Estimated by a model fitted to DFT

formula & method & remark & result \\
\hline
Fm-3m Ir(111) on C2/c ZnSiO3(110) & estimated r²SCAN+rVV10 & this method failed a lab check: work of separation & separation work 1.42 J/m² \\
Fddd SrN6(011) on Imma BaPbO3(001) & estimated r²SCAN+rVV10 & - & separation work 1.07 J/m² \\
NiAl(110)/MgCO$_3$(10$\bar{1}$4) interface & estimated r²SCAN+rVV10 & this method failed a lab check: a work of adhesion's change between two substrates & ideal work of separation (W$_{sep}$) 0.48 J/m² \\
P63/mcm Y5Ge3(10-10) on Im-3m Ta(100) & estimated r²SCAN+rVV10 & - & separation work 3.06 J/m² \\
film of PdAs$_2$(111) (Pa$\bar{3}$) on Al(100) (Fm$\bar{3}$m) & estimated r²SCAN+rVV10 & - & separation work 2.24 J/m² \\
film of Fe$_3$O$_4$(100) (Fd$\bar{3}$m) on CaHCl(001) (P4/nmm) & estimated r²SCAN+rVV10 & this method failed a lab check: work of separation & separation work 0.31 J/m² \\
film of ZrGe(001) (Pnma) on GaAs(111)B (F$\bar{4}$3m) & estimated r²SCAN+rVV10 & this method failed a lab check: work of separation & separation work 1.7 J/m² \\
film of HfB$_{12}$(110) (Fm$\bar{3}$m) on ZnS(100) (F$\bar{4}$3m) & estimated r²SCAN+rVV10 & this method failed a lab check: work of separation & separation work 1.94 J/m² \\
film of Mo$_3$Si(100) (Pm$\bar{3}$n) on ScPt(110) (Pm$\bar{3}$m) & estimated r²SCAN+rVV10 & - & separation work 3.41 J/m² \\
film of Pd$_7$Se$_4$(010) (P2$_1$2$_1$2) on SrAgP(10$\bar{1}$0) (P6$_3$/mmc) & estimated r²SCAN+rVV10 & this method failed a lab check: work of separation & separation work 1.52 J/m² \\
film of LaGa$_2$(10$\bar{1}$1) (P6/mmm) on PtTe(0001) (R$\bar{3}$m) & estimated r²SCAN+rVV10 & - & separation work 1.14 J/m² \\
film of Ti$_5$Si$_4$(101) (P4$_1$2$_1$2) on Y$_2$Ge$_2$O$_7$(001) (P4$_3$2$_1$2) & estimated r²SCAN+rVV10 & this method failed a lab check: work of separation & separation work 1.47 J/m² \\